Q: What does ML-r²SCAN shifted to the HSE06 gap give for monoclinic Li3 Mg2 O6 Sb1 (C2/m)?
A: The absorption threshold for vertical transitions at α = 1 μm⁻¹ is 5.97 eV.

Q: What does ML-r²SCAN+U shifted to the HSE06 gap give for rhombohedral As6 Co2 N24 Si3 W1 (R3)?
A: The absorption threshold for vertical transitions at α = 1 μm⁻¹ is 2.19 eV.

Task: estimate the ML-r²SCAN+U shifted to the HSE06 gap result for monoclinic Ca1 Co1 F14 Ra2 V2 (C2/c).
Answer: absorption threshold for vertical transitions at α = 1 μm⁻¹ 5.05 eV

Task: estimate the ML-r²SCAN shifted to the HSE06 gap result for Ba3La2O6 (I4/mmm).
Answer: absorption threshold for vertical transitions at α = 1 μm⁻¹ 4.34 eV

Task: estimate the ML-r²SCAN shifted to the HSE06 gap result for Ag2BiScSe4 (P2/m).
Answer: absorption threshold for vertical transitions at α = 1 μm⁻¹ 1.96 eV

Task: estimate the ML-r²SCAN shifted to the HSE06 gap result for orthorhombic Cd1 Cs1 H5 Li2 (Immm).
Answer: absorption threshold for vertical transitions at α = 1 μm⁻¹ 4.40 eV

Q: What does ML-r²SCAN+U shifted to the HSE06 gap give for triclinic Ca3 Fe1 Ni1 O5 (P-1)?
A: The absorption threshold for vertical transitions at α = 1 μm⁻¹ is 3.39 eV.

Task: estimate the ML-r²SCAN+rVV10 shifted to the HSE06 gap result for N19H14O2Mo3 (P-1).
Answer: absorption threshold for vertical transitions at α = 1 μm⁻¹ 2.14 eV

Q: What does ML-r²SCAN+U shifted to the HSE06 gap give for Bi2CaPtO6 (R3)?
A: The absorption threshold for vertical transitions at α = 1 μm⁻¹ is 3.07 eV.

Q: What does ML-r²SCAN+rVV10 shifted to the HSE06 gap give for NaKIn2Cl6 (R-3)?
A: The absorption threshold for vertical transitions at α = 1 μm⁻¹ is 4.05 eV.

Task: estimate the ML-r²SCAN shifted to the HSE06 gap result for tetragonal Ba1 Nd2 O5 S1 (I4/mcm).
Answer: absorption threshold for vertical transitions at α = 1 μm⁻¹ 4.21 eV

Q: What does ML-r²SCAN shifted to the HSE06 gap give for La4Ag6MnS10 (P-1)?
A: The absorption threshold for vertical transitions at α = 1 μm⁻¹ is 2.81 eV.

Task: estimate the ML-r²SCAN shifted to the HSE06 gap result for Li2BiUSe4 (P2/m).
Answer: absorption threshold for vertical transitions at α = 1 μm⁻¹ 1.29 eV

Task: estimate the ML-r²SCAN shifted to the HSE06 gap result for CaSbF5 (C2/c).
Answer: absorption threshold for vertical transitions at α = 1 μm⁻¹ 6.15 eV

Task: estimate the ML-r²SCAN+U shifted to the HSE06 gap result for Al(NH3)2PO4 (P21/c).
Answer: absorption threshold for vertical transitions at α = 1 μm⁻¹ 8.00 eV

Q: What does ML-r²SCAN+U shifted to the HSE06 gap give for BeMnTi2O6 (R3)?
A: The absorption threshold for vertical transitions at α = 1 μm⁻¹ is 3.32 eV.

Q: What does ML-r²SCAN+rVV10 shifted to the HSE06 gap give for rhombohedral Ba8 Cl4 N1 Sb3 (R-3m)?
A: The absorption threshold for vertical transitions at α = 1 μm⁻¹ is 1.40 eV.

Q: What does ML-r²SCAN+U shifted to the HSE06 gap give for tetragonal Ce1 Mn2 O12 Ti4 (P4/nbm)?
A: The absorption threshold for vertical transitions at α = 1 μm⁻¹ is 1.98 eV.

Task: estimate the ML-r²SCAN shifted to the HSE06 gap result for orthorhombic Bi1 Cd2 Cu2 Na3 O7 (Cmcm).
Answer: absorption threshold for vertical transitions at α = 1 μm⁻¹ 2.97 eV

Q: What does ML-r²SCAN shifted to the HSE06 gap + SOC give for tetragonal Bi1 O1 Se2 Y1 (P4/nmm)?
A: The absorption threshold for vertical transitions at α = 1 μm⁻¹ is 0.47 eV.

Task: estimate the ML-r²SCAN+U shifted to the HSE06 gap result for triclinic Ga2 O9 Ra3 Th1 (P-1).
Answer: absorption threshold for vertical transitions at α = 1 μm⁻¹ 2.72 eV

Task: estimate the ML-r²SCAN shifted to the HSE06 gap result for orthorhombic Li3 N4 Nb1 Sr2 (Pnnm).
Answer: absorption threshold for vertical transitions at α = 1 μm⁻¹ 3.59 eV

Task: estimate the ML-r²SCAN shifted to the HSE06 gap result for rhombohedral F15 Ga3 In14 O8 Pd2 (R-3).
Answer: absorption threshold for vertical transitions at α = 1 μm⁻¹ 2.85 eV

Task: estimate the ML-r²SCAN shifted to the HSE06 gap result for rhombohedral B2 O6 Pb1 Ra1 (R-3).
Answer: absorption threshold for vertical transitions at α = 1 μm⁻¹ 3.93 eV